Calculated results with some random noise added

{"formula": "HfO2", "sg": "Pca21", "case": "+3 state of interstitially diffusing Mn, polar orthorhombic, unpaired electrons: 4", "xc": "approximate HSE06", "remark": "r2SCAN's barrier changed by +0.44 eV from the smaller supercell to the larger, so it may not be converged in the cell's size", "migration barrier (along [0 0 1]) [eV]": 1.76}
{"formula": "rock-salt MgO", "case": "1NN complex of a vacancy left by a missing O atom with a vacant O site", "xc": "approximate HSE06", "energy released by the reaction v_O(0) + v_O(0) → v_O–v_O(0) [eV]": 0.14}
{"formula": "zinc-blende GaAs", "sg": "F-43m", "case": "one C atom in place of a host As atom adjacent to C on the As sublattice", "xc": "approximate HSE06", "binding energy (positive if they attract) (C_As(-1) + C_As(-1) → C_As–C_As(-2)) [eV]": -0.12}
{"formula": "HfSiO4", "case": "interstitial Cl atom in charge state +1, zircon-type", "xc": "approximate r2SCAN", "remark": "The lowest form's or the saddle's largest moves, in the smaller cell and then in HSE06, add up to over 0.8 Å, so HSE06's value is less sure", "long-range migration barrier (along [0 0 1]) [eV]": 0}
{"formula": "2H-WSe2", "case": "Ta_W-V_W pair", "xc": "approximate HSE06", "binding energy (positive if they attract) (between neutral defects) [eV]": 0.73}
{"formula": "wurtzite GaN", "sg": "P63mc", "case": "O atom occupying a N site paired with a N_i interstitial", "xc": "approximate HSE06", "remark": "the host may rearrange around O_N–N_i(+1)", "binding energy at E_F = the valence band's top [eV]": -2.24}
{"formula": "silicon", "case": "oxygen interstitial beside a silicon vacancy", "xc": "approximate HSE06", "+1/0 thermodynamic level (from VBM) [eV]": 0.45}
{"formula": "YOF", "sg": "R-3m", "case": "Zr interstitial, q = +2, rhombohedral, unpaired electrons: 2", "xc": "approximate r2SCAN", "remark": "In r2SCAN the search met a form with two or more host atoms on other elements' sites, 4.4 eV under the path's top; If the spin changes on the way, to 0 unpaired electrons, the barrier in r2SCAN could be as low as 4.44 eV; If the spin changes on the way, to 0 unpaired electrons, the barrier in HSE06 could be as low as 4.43 eV", "migration barrier (within the (0 0 1) plane) [eV]": 4.21}
{"formula": "HfZrO4", "sg": "Pc", "case": "complex of the H interstitial and an empty Zr lattice site at nearest-neighbour separation, an ordered alloy", "xc": "approximate HSE06", "remark": "v_Zr–H_i(-5) may not be converged; v_Zr can rearrange into a lower defect", "pair binding energy for a Fermi level at the conduction band's bottom [eV]": 0.55}
{"formula": "Ge", "sg": "Fd-3m", "case": "interstitial vanadium diffusion, diamond-cubic, q = +2, unpaired electrons: 3", "xc": "approximate hybrid DFT (HSE06)", "migration barrier in all three dimensions [eV]": 0.83}
{"formula": "CuAu-I ordered InGaAs2", "sg": "P-4m2", "case": "1NN complex of a single Zn atom replacing Ga with S substituting for As, an ordered alloy", "xc": "approximate HSE06", "binding energy (positive if they attract) (Fermi level at the conduction band's bottom) [eV]": 0.49}
{"formula": "θ-Al2O3", "case": "complex of N replacing an O atom and a vacancy on the O site", "xc": "approximate HSE06", "pair binding energy at total charge +3 [eV]": -0.78}